A fitted model's guesses.

FO2RbTe in Pnma
functional: ML-DFT-r2SCAN
G-modulus: 10.7 GPa